Calculated results with some random noise added

Formula, Space group, System, Functional, Remark, Result
HfZrO4, Pc, "La on Hf's site next to La on Hf's site, an ordered alloy", approximate HSE, the host may rearrange around La_Hf–La_Hf(+2); La_Hf–La_Hf can rearrange into a lower defect; the host may rearrange around La_Hf(+1), binding energy (positive means attraction) for La_Hf^+ + La_Hf^+ → (La_Hf–La_Hf)^2+ 0.18 eV
alpha-aluminum(III) oxide, R-3c, Zr–Y defect pair (ZrAl–YAl), approximate HSE, -, binding energy (positive means attraction) for Y_Al^0 + Zr_Al^+ → (Y_Al–Zr_Al)^+ 0.17 eV
monoclinic HfO2, P21/c, vacancy of O next to a vacancy of O, approximate HSE, -, binding energy (positive means attraction) for V_O^- + V_O^0 → (V_O–V_O)^- 0.82 eV
α-gallium mononitride, -, vacancy–In defect pair (VN–InGa), approximate HSE, -, binding energy (positive means attraction) for Fermi level at the conduction band minimum 0.56 eV